# Estimates from a network trained on simulations for real and hypothetical materials (not calculations)

amorphous Ta31Fe37C12H20 at 2.798 g/cm³ by ML-r2SCAN+rVV10 (remark: a learned potential made the glass) → Young's modulus 271 GPa
orthorhombic MnNiC (space group No. 31), (122) slab by ML-r²SCAN → surface energy 1.72 J/m²
trigonal NH4Ga4F12 (space group No. 156) by ML-PBEsol → resistivity at 300 K 29.2 μΩ cm
hexagonal BeO(10-10)/tetragonal LuPO4(100) heterostructure by ML-r2SCAN+rVV10 with HSE06 band edges → valence offset (film less substrate) 0.58 eV
tetragonal W8Zn (space group No. 139) by ML-r²SCAN → bulk modulus 290 GPa
orthorhombic Zn2Cu12SnPt6 (space group No. 63) by ML-r2SCAN, quasi-harmonic to first order → mean linear thermal expansion at 300 K by r2SCAN 13.1 10⁻⁶/K
P63/mmc Hf3Al3C5(0001) on I-42d CdGeAs2(110) by ML-r2SCAN+rVV10 with HSE06 band edges (remark: this method failed a lab check) → electron barrier 0.06 eV
orthorhombic Tl2B2S5 (space group No. 63) by ML-r2SCAN+rVV10 → bulk modulus 23.5 GPa
tetragonal BeSi2As2 (space group No. 119), (116) slab, from the bulk band edges by ML-r²SCAN → ionization potential 5.23 eV
orthorhombic Zr2TeS3 (space group No. 25), neutral Zr vacancy, Zr-rich conditions by ML-r2SCAN+rVV10 → defect formation energy 6.13 eV
triclinic NaPb2LaCaSe5 (space group No. 1), (001) slab by ML-r²SCAN → surface energy 0.33 J/m²
trigonal FeGeSbO6 (space group No. 163), Sb vacancy hopping, ion charge: 2, path: the easiest by ML-r2SCAN+U on a learned potential's paths → migration barrier 2.97 eV
rhombohedral MgZn3C (space group No. 166) by ML-HSE06 → estimated band gap 0.00 eV
C8H18Cu3N12O6S2 (space group P-1) by ML-HSE06 → electronic permittivity 2.95
β-Al0.25In0.25Ga1.5O3/β-(AlxGa1−x)2O3 (x = 0.75) heterojunction on β-Al1.5In0.5O3(−201) by an ML model of a dielectric-dependent hybrid+SOC (remark: this method failed a lab check) → hole barrier from the first layer into the second 0.49 eV
trigonal SrCd2As2 (space group No. 164), for T = 300 K by ML-r2SCAN+rVV10 → isotopically pure lattice thermal conductivity 3.4 W/(m K)
a-Ga38Bi23In17Ge22 (at.%) by ML-r2SCAN+rVV10 (remark: a learned potential made the glass) → density 6.69 g/cm³
triclinic Fe5V14O32 (space group No. 1), for T = 300 K by ML-r2SCAN+U → isotopically pure lattice thermal conductivity 5.9 W/(m K)
trigonal PbCrIO6 (space group No. 149), (0001) slab, from the bulk band edges by ML-r²SCAN → ionization potential 4.87 eV
amorphous Al2O3 covered by largely disordered PdTi by ML-r²SCAN (remark: a learned potential made the glass) → unrelaxed work of separation 3.47 J/m²
6H-SiC(0001)–Ho interface by ML-r²SCAN → interface energy 0.69 J/m²
monoclinic MoSi2O7 (space group No. 13) by ML-r2SCAN+U → hole mass 6.5 m_e
monoclinic C5H12INO (space group No. 11) by ML-r2SCAN+rVV10 → estimated band gap 4.94 eV
rhombohedral perovskite-type LaAlO3(10−10)–Ce(001) interface by ML-r2SCAN+rVV10 with HSE06 band edges → electron barrier 1.03 eV